Surrogate-model predictions

| Crystal | Case | Functional | Result |
|---|---|---|---|
| InP | interstitial Ge in the +1 charge state, zinc-blende | estimated r2SCAN | migration energy 0.89 eV |
| AlN | Mo interstitial with charge +1, wurtzite | ML-HSE06 | migration barrier 2.13 eV |
| SiC | substitutional As on the C sublattice diffusing with a C vacancy carrying total charge -2, 3C | estimated HSE06 | activation energy for migration 4.27 eV |